Predictions of a model fitted to DFT for possibly hypothetical materials (not calculations).

the GaSb/In0.6875Al0.25Ga0.0625As interface (substrate: In0.25Ga0.75As(001)) was studied in ML-HSE06 + spin-orbit coupling (remark: this method failed a lab check), where its hole barrier from the first layer into the second equals 1.00 eV.
the Mg0.9375Cd0.0625S/In0.3125Al0.6875As0.3125P0.6875 interface (substrate: GaAs(110)) was studied in ML-HSE06 + spin-orbit coupling (remark: this method failed a lab check), where its hole barrier from the first layer into the second equals -2.03 eV.
the Zn0.9375Cd0.0625Se0.1875Te0.8125/In0.5625Al0.0625Ga0.375As interface (substrate: GaSb(001)) was studied in ML-HSE06 + spin-orbit coupling (remark: this method failed a lab check), where its hole barrier from the first layer into the second equals -0.25 eV.
the Al0.875Ga0.125P0.6875Sb0.3125/Al0.0625Ga0.9375As0.4375P0.5625 interface (substrate: InP(001)) was studied in ML-HSE06 + spin-orbit coupling (remark: this method failed a lab check), where its hole barrier from the first layer into the second equals -0.12 eV.
In0.9375Al0.0625P/In0.4375Ga0.5625As on InP(001) was studied in ML-HSE06 + spin-orbit coupling (remark: this method failed a lab check), where its hole barrier from the first layer into the second equals -0.48 eV.
the Ga0.375In0.625P/Al0.0625Ga0.9375As0.625P0.375 interface (substrate: GaP(001)) was studied in ML-HSE06 + spin-orbit coupling (remark: this method failed a lab check), where its hole barrier from the first layer into the second equals -0.18 eV.
Within ML-HSE06 + spin-orbit coupling, the Ga0.875In0.125Sb/In0.5Al0.25Ga0.25As interface (substrate: InAs(001)) (remark: this method failed a lab check) is found to have a hole barrier from the first layer into the second of 0.65 eV.
Within ML-HSE06 + spin-orbit coupling, the CdS/In0.5625Al0.4375As0.6875P0.3125 interface (substrate: InP(001)) (remark: this method failed a lab check) is found to have a hole barrier from the first layer into the second of -1.08 eV.
Within ML-HSE06 + spin-orbit coupling, the Ga0.6875In0.3125As/Al0.6875Ga0.3125As0.125P0.875 interface (substrate: GaAs(001)) (remark: this method failed a lab check) is found to have a hole barrier from the first layer into the second of 0.78 eV.
Within ML-HSE06 + spin-orbit coupling, the InP/In0.4375Al0.0625Ga0.5P interface (substrate: InP(001)) (remark: this method failed a lab check) is found to have a hole barrier from the first layer into the second of -0.18 eV.
Within ML-HSE06 + spin-orbit coupling, the Ga0.5625In0.4375As/AlSb0.125As0.875 interface (substrate: InP(001)) (remark: this method failed a lab check) is found to have a hole barrier from the first layer into the second of 0.27 eV.
Within ML-HSE06 + spin-orbit coupling, the GaP0.375As0.625/AlP0.125As0.875 interface (substrate: Si0.5Ge0.5(110)) (remark: this method failed a lab check) is found to have a hole barrier from the first layer into the second of 0.42 eV.
Within ML-HSE06 + spin-orbit coupling, the Ge0.4375Si0.5625/Al0.875In0.125P interface (substrate: Si0.5Ge0.5(001)) (remark: this method failed a lab check) is found to have a hole barrier from the first layer into the second of 0.98 eV.
Within ML-HSE06 + spin-orbit coupling, the AlAs/In0.8125Al0.1875As0.3125Sb0.6875 interface (substrate: InSb(110)) (remark: this method failed a lab check) is found to have a hole barrier from the first layer into the second of -0.32 eV.
Within ML-HSE06 + spin-orbit coupling, the GaSb/Al0.9375In0.0625As interface (substrate: InP(001)) (remark: this method failed a lab check) is found to have a hole barrier from the first layer into the second of 1.26 eV.
the In0.625Al0.0625Ga0.3125As0.625P0.375/Zn0.6875Cd0.3125S0.25Te0.75 interface (substrate: Al0.0625Ga0.9375Sb(110)) was studied in ML-HSE06 + spin-orbit coupling (remark: this method failed a lab check), where its hole barrier from the first layer into the second equals 0.22 eV.
Within ML-HSE06 + spin-orbit coupling, Si0.125Ge0.875/Si0.6875Ge0.3125 on GaAs(001) (remark: this method failed a lab check) is found to have a hole barrier from the first layer into the second of 0.34 eV.
Within ML-HSE06 + spin-orbit coupling, the In0.8125Al0.1875As0.4375P0.5625/Al0.8125In0.1875As interface (substrate: AlAs0.875Sb0.125(110)) (remark: this method failed a lab check) is found to have a hole barrier from the first layer into the second of 0.25 eV.
Within ML-HSE06 + spin-orbit coupling, the AlN/Zn0.9375Cd0.0625O interface (substrate: ZnO(0001)) (remark: this method failed a lab check) is found to have a hole barrier from the first layer into the second of -0.47 eV.
Within ML-HSE06 + spin-orbit coupling, the ZnTe0.75Se0.25/In0.8125Al0.125Ga0.0625As0.0625P0.9375 interface (substrate: GaAs(001)) (remark: this method failed a lab check) is found to have a hole barrier from the first layer into the second of 0.52 eV.
the In0.125Ga0.875Sb0.9375P0.0625/Al0.875Ga0.125As0.875P0.125 interface (substrate: ZnSe(110)) was studied in ML-HSE06 + spin-orbit coupling (remark: this method failed a lab check), where its hole barrier from the first layer into the second equals 1.70 eV.
Within ML-HSE06 + spin-orbit coupling, In0.875Ga0.125As/In0.5Al0.5As on GaAs(001) (remark: this method failed a lab check) is found to have a hole barrier from the first layer into the second of 0.40 eV.
the In0.5625Al0.4375As0.625P0.375/Hg0.5Zn0.5S0.5Se0.5 interface (substrate: InP(001)) was studied in ML-HSE06 + spin-orbit coupling (remark: this method failed a lab check), where its hole barrier from the first layer into the second equals 0.29 eV.
the Ga0.5625Al0.4375N/Zn0.6875Mg0.3125O interface (substrate: ZnO(10−10)) was studied in ML-HSE06 + spin-orbit coupling (remark: this method failed a lab check), where its hole barrier from the first layer into the second equals 0.04 eV.
the In0.375Ga0.625As0.5Sb0.5/GaSb interface (substrate: GaSb(110)) was studied in ML-HSE06 + spin-orbit coupling (remark: this method failed a lab check), where its hole barrier from the first layer into the second equals -0.22 eV.
Si0.21875Ge0.78125/Sn on GaAs(001) was studied in ML-HSE06 + spin-orbit coupling (remark: this method failed a lab check), where its hole barrier from the first layer into the second equals -0.25 eV.
Within ML-HSE06 + spin-orbit coupling, the In0.1875Al0.8125As0.4375Sb0.5625/MgSe interface (substrate: InP(001)) (remark: this method failed a lab check) is found to have a hole barrier from the first layer into the second of 2.20 eV.
the In0.3125Al0.3125Ga0.375As0.4375Sb0.5625/AlSb0.4375As0.5625 interface (substrate: GaAs(001)) was studied in ML-HSE06 + spin-orbit coupling (remark: this method failed a lab check), where its hole barrier from the first layer into the second equals 0.56 eV.
Within ML-HSE06 + spin-orbit coupling, the Ga0.9375In0.0625N/AlN interface (substrate: AlN(0001)) (remark: this method failed a lab check) is found to have a hole barrier from the first layer into the second of 0.98 eV.
the Ga0.6875In0.3125P/Al0.0625In0.9375P interface (substrate: Si0.6875Ge0.3125(001)) was studied in ML-HSE06 + spin-orbit coupling (remark: this method failed a lab check), where its hole barrier from the first layer into the second equals -0.17 eV.
the Ga0.6875In0.3125As/Al0.375Ga0.625As0.6875Sb0.3125 interface (substrate: Zn0.6875Cd0.3125Se(110)) was studied in ML-HSE06 + spin-orbit coupling (remark: this method failed a lab check), where its hole barrier from the first layer into the second equals -0.13 eV.
Within ML-HSE06 + spin-orbit coupling, In0.125Ga0.875As0.125Sb0.875/InAs on GaSb(110) (remark: this method failed a lab check) is found to have a hole barrier from the first layer into the second of 0.57 eV.